formula & space group & functional & predicted dE_g/d ln V [eV] \\
\hline
Mo1 O6 Tl2 & Pbca & ML-r2SCAN & -2.20 \\